ML estimates for real and hypothetical materials (not calculations):

1. RhZr3O (space group Cmcm, orthorhombic): ML-DFT-r2SCAN reflectance (dip in reflectance) 43.7 %
2. Hf5Cu3Y2 (space group Ibam, orthorhombic): ML-DFT-r2SCAN reflectance (dip in reflectance) 46.6 %
3. GaZnGdGe2 (space group P3m1, trigonal): ML-DFT-r2SCAN reflectance (dip in reflectance) 47.0 %
4. Cu2Y2Ca (space group P4/mbm, tetragonal): ML-DFT-r2SCAN reflectance (dip in reflectance) 37.0 %
5. PtPdLa2 (space group Amm2, orthorhombic): ML-DFT-r2SCAN reflectance (dip in reflectance) 40.5 %
6. Mo7Ga3 (space group C2/m, monoclinic): ML-DFT-r2SCAN reflectance (dip in reflectance) 55.0 %
7. SeCuAl (space group P63/mmc, hexagonal): ML-DFT-r2SCAN reflectance (dip in reflectance) 34.2 %
8. Y4Al12Ga (space group Im-3m): ML-DFT-r2SCAN reflectance (dip in reflectance) 62.4 %
9. Ti2GeTe2 (space group R-3m, rhombohedral): ML-r2SCAN+rVV10 reflectance (dip in reflectance) 40.8 %
10. Ga2Co2Mg (space group P4/mbm, tetragonal): ML-DFT-r2SCAN reflectance (dip in reflectance) 42.4 %
11. Mg4Sc12Zn3Sb3Au2 (space group Pm, monoclinic): ML-DFT-r2SCAN reflectance (dip in reflectance) 41.4 %
12. CaTb2YTl7Sb6 (space group P2/m): ML-r2SCAN+rVV10 reflectance (dip in reflectance) 50.8 %
13. TiLaPd2Ge4 (space group Amm2): ML-DFT-r2SCAN reflectance (dip in reflectance) 48.1 %
14. Zn8Ir (space group I4/mmm, tetragonal): ML-DFT-r2SCAN reflectance (dip in reflectance) 57.1 %
15. Cu2FeSnO6 (space group P4/mmm): ML-r2SCAN+U reflectance (dip in reflectance) 15.5 %
16. Y2CS (space group P63/mmc, hexagonal): ML-DFT-r2SCAN reflectance (dip in reflectance) 23.7 %